| Formula | Symmetry | Case | Method | Ionization energy [eV] |
|---|---|---|---|---|
| tetragonal NaScHfO4(110) | P4122 | - | ML-DFT-r2SCAN | 5.55 |
| rhombohedral Sr3Bi2Te2Se4(01-18) | R-3m | - | ML-r2SCAN+rVV10 | 4.73 |
| As2O5 | P4122 | (001) surface | ML-DFT-r2SCAN | 9.06 |
| tetragonal Y3O4I(112) | P4/mmm | - | ML-DFT-r2SCAN | 4.76 |
| rhombohedral KAsO2NH(0001) | R-3 | - | ML-DFT-r2SCAN | 5.21 |
| monoclinic TiMnCoSi(001) | Cm | - | ML-DFT-r2SCAN | 3.91 |
| triclinic Ca(AlF4)F(100) | P-1 | - | ML-r2SCAN+U+rVV10 | 9.17 |
| monoclinic Cd2RuI6(31-2) | C2/m | - | ML-DFT-r2SCAN | 5.40 |
| Cu2SrIn2S5 | C222 | (011) surface | ML-r2SCAN+rVV10 | 5.02 |
| monoclinic Ge2S3(001) | C2 | - | ML-r2SCAN+rVV10 | 6.15 |
| Mn(HSO4)2 | P21/c | (011) surface | ML-DFT-PBEsol | 6.84 |
| monoclinic CuSc2GaS4(10-1) | C2/m | - | ML-r2SCAN+rVV10 | 5.00 |
| monoclinic Ag4In3(BiSe6O24)(SeO4)2(20-1) | C2/m | - | ML-DFT-r2SCAN | 6.22 |
| BaAl2ThTe6 | Cmcm | (101) surface | ML-DFT-r2SCAN | 5.38 |
| monoclinic La2AuO6(110) | P21/c | - | ML-DFT-r2SCAN | 5.64 |
| Li3CuSe3 | P42/mnm | (101) surface | ML-r2SCAN+U | 4.89 |
| cubic CdCr2S4(100) | Fd-3m | - | ML-r2SCAN+U | 5.62 |
| monoclinic ZnCdCu6GeO7(010) | C2/c | - | ML-DFT-r2SCAN | 4.80 |
| ZnF2 | Pnma | (100) surface | ML-r2SCAN+rVV10 | 8.70 |
| orthorhombic AlH3(011) | Pmmn | - | ML-r2SCAN+rVV10 | 6.85 |
| trigonal RhSCl(01-11) | P-3m1 | - | ML-DFT-r2SCAN | 6.03 |
| monoclinic Y4In2O9(10-2) | P21/c | - | ML-DFT-r2SCAN | 5.56 |
| Rb2MgI4 | Cmmm | (041) surface | ML-r2SCAN+rVV10 | 5.79 |
| orthorhombic Rb2Li4Ge6Se9(130) | Cmm2 | - | ML-DFT-r2SCAN | 4.32 |
| tetragonal Au2MgO4(001) | I41/amd | - | ML-r2SCAN+U+rVV10 | 6.55 |
| orthorhombic Rb5GaO4(011) | Pmmn | - | ML-DFT-r2SCAN | 2.16 |
| monoclinic C2H6O6Zn(001) | P21/c | - | ML-r2SCAN+rVV10 | 6.94 |
| WSi2P4 | R3m | (0001) surface | ML-DFT-r2SCAN | 5.40 |
| Ac2TiO5 | Pnma | (210) surface | ML-r2SCAN+rVV10 | 5.70 |
| trigonal Li26AgBi9(21-30) | P31m | - | ML-r2SCAN+rVV10 | 3.49 |
| Ni19FeO20 | C2/c | (100) surface | ML-r2SCAN+U+rVV10 | 4.03 |
| monoclinic Si10P12Ir6Ru3(010) | C2/m | - | ML-DFT-r2SCAN | 5.20 |